Rough figures, taken from calculations and perturbed at random.

Question: For Sn_i diffusion in garnet Y3Al5O12 (Ia-3d, cubic, net charge +4) (remark: r2SCAN's barrier changed by -0.30 eV from the smaller supercell to the larger, so it may not be converged in the cell's size; In r2SCAN a form with the displaced host atom further from the guest, or the host further rearranged, lies up to 0.2 eV below the lowest compact form), what is the ΔEm for 3D migration in approximate r²SCAN? Answer: 2.21 eV.
Based on approximate HSE, the ΔEm for 3D migration for N migration by the interstitial mechanism in ZnS (F-43m, zinc-blende, charge +1, unpaired electrons: 2) (remark: If the spin changes on the way, to 0 unpaired electrons, the barrier in r2SCAN could be as low as 1.32 eV; If the spin changes on the way, to 0 unpaired electrons, the barrier in HSE06 could be as low as 1.35 eV; In r2SCAN, in the smaller cell, this record's own spin lies at only 1.59 eV at the highest saddle of the path with 0 unpaired electrons) is estimated at 2.5 eV.
Using approximate r²SCAN, we find that the ΔEm for 3D migration for Ti migration by the vacancy mechanism in Ir (Fm-3m, fcc, on Ir's site, paired with a vacancy of Ir) is about 2.5 eV.
Approximate r²SCAN predicts the ΔEm for 3D migration for C migration by the interstitial mechanism in GeO2 (P3121, α-quartz, charge +4) (remark: r2SCAN's barrier changed by +0.40 eV from the smaller supercell to the larger, so it may not be converged in the cell's size; In r2SCAN a form with the displaced host atom further from the guest, or the host further rearranged, lies up to 0.3 eV below the lowest compact form) to be 1.7 eV.
Entry for B migration by the interstitial mechanism in HfSiO4 (I41/amd, zircon-type, charge -1): approximate HSE migration energy (Em) parallel to [0 1 0] = about 1.3 eV.
Result for Br_i diffusion in wurtzite beryllium monoxide (P63mc, hexagonal, singly negative), approximate r²SCAN level, ΔEm for 3D migration: 3.00 eV.
Approximate r²SCAN migration energy (Em) parallel to [0 0 1] for gallium-vacancy-assisted migration of gallium-site zinc in β-gallium sesquioxide (C2/m, monoclinic, net charge -4) (remark: The guest and the vacancy have formal charges of one sign, so they may repel, and be kept together only by the definition): 1.84 eV.
In the approximate r²SCAN description of Cu_i diffusion in ordered ferroelectric hafnium zirconate (Pc, monoclinic, doubly positive, unpaired electrons: 1), the migration energy (Em) parallel to [1 0 0] is about 1.49 eV.
With approximate r²SCAN, the ΔEm for 3D migration for Sn_i diffusion in cuprite red copper oxide (Pn-3m, cubic, doubly positive) is about 0.21 eV.
System: In_i diffusion in θ-aluminum(III) oxide (C2/m, monoclinic, triply positive) (remark: The r2SCAN search in the smaller supercell gave a path whose top lies 0.5 eV above this path's highest saddle in that same cell; In r2SCAN a form with the displaced host atom further from the guest, or the host further rearranged, lies up to 0.5 eV below the lowest compact form; The r2SCAN search in 100 sites also met a path whose top is at only about 0.8 eV); functional: approximate r²SCAN; migration energy (Em) parallel to [0 1 0]: about 1.39 eV.
If you need the migration energy (Em) parallel to [0 0 1] for P_i diffusion in α-quartz silicon(IV) oxide (P3221, trigonal, singly negative), approximate HSE gives 1.6 eV.
If approximate r²SCAN is used for Ru_i diffusion in orthorhombic yttrium(III) fluoride (Pnma, orthorhombic, singly positive, unpaired electrons: 1), the resulting migration energy (Em) parallel to [0 1 0] is about 1.6 eV.
The energy barrier for migration within the (0 0 1) plane for Ag migration by the interstitial mechanism in BeO (P63mc, wurtzite, charge +1) (remark: In r2SCAN a form with the displaced host atom further from the guest, or the host further rearranged, lies up to 0.2 eV below the lowest compact form), according to approximate r²SCAN, is 0.4 eV.
